Output of a DFT surrogate for real and hypothetical materials.

Cs3SrCaCl7 [#165] / ML-r2SCAN+rVV10 shifted to the HSE06 gap / refractive index at 589 nm (along c) 1.65
LiBaAs [#194] / ML-r2SCAN+rVV10 shifted to the HSE06 gap / refractive index at 589 nm (along c) 3.52
Ag3PdH5 [#127] / ML-r2SCAN shifted to the HSE06 gap / refractive index at 589 nm (along c) 3.15
Ga4SnSb2Se [#121] / ML-r2SCAN+rVV10 shifted to the HSE06 gap / refractive index at 589 nm (along c) 4.75
Rb3CrFe3As2O12F3 [#2] / ML-r2SCAN+U shifted to the HSE06 gap / refractive index at 589 nm (along c) 1.83
CsRuBr3O3 [#119] / ML-r2SCAN+rVV10 shifted to the HSE06 gap / refractive index at 589 nm (along c) 2.33
Cs2NaRuO4 [#14] / ML-r2SCAN shifted to the HSE06 gap / refractive index at 589 nm (along c) 2.04
La2CuMnO6 [C2/m] / ML-r2SCAN+U shifted to the HSE06 gap / refractive index at 589 nm (along c) 2.55
Sr9As4S15 [#160] / ML-r2SCAN+rVV10 shifted to the HSE06 gap / refractive index at 589 nm (along c) 2.40
KNaSn2O5 [#14] / ML-r2SCAN shifted to the HSE06 gap / refractive index at 589 nm (along c) 1.83
Ca2CuO2Cl [#166] / ML-r2SCAN shifted to the HSE06 gap+SOC / refractive index at 589 nm (along c) 1.87
Sr3SnF10 [Cmcm] / ML-r2SCAN shifted to the HSE06 gap / refractive index at 589 nm (along c) 1.48